Estimates for ideal, clean interfaces

Calculations on a barium stannate (110) [Pm-3m]/AlInAs2(112) [P-4m2] [zincblende (110)] stack with ML-predicted r2SCAN+rVV10 yield a W_sep of 1.63 J/m².
With ML-predicted r2SCAN+rVV10, we obtain for a ScNi2(111) [Fd-3m]/tantalum diboride (0001) [P6/mmm] stack a W_sep of 5.09 J/m².
Calculations on a PrHg(110) [Pm-3m]/pentatitanium trisilicide (10-11) [P63/mcm] stack with ML-predicted r2SCAN+rVV10 yield a W_sep of 2.34 J/m².
With ML-predicted r2SCAN+rVV10, we obtain for an Ir3Si(110) [I4/mcm]/pentatitanium trisilicide (10-11) [P63/mcm] stack a W_sep of 6.14 J/m².
Calculations on a titanium dioxide (100) [P42/mnm]/cadmium telluride (100) [F-43m] stack with ML-predicted r2SCAN+rVV10 yield a W_sep of 0.36 J/m².
With ML-predicted r2SCAN+rVV10, we obtain for a BiCuS2(001) [Pnma]/calcium selenide (100) [Fm-3m] stack a W_sep of 0.48 J/m².
Calculations on a Zr5Al3C(10-10) [P63/mcm]/molybdenum diselenide (0001) [P63/mmc] stack with ML-predicted r2SCAN+rVV10 (remark: this method failed a lab check: work of separation) yield a W_sep of 0.92 J/m².
With ML-predicted r2SCAN+rVV10, we obtain for rhodium(111) on a TaN-terminated ditantalum nitride (10−11) substrate (remark: this method has passed no lab check, and failed one on pairs that react) a W_sep of 3.96 J/m².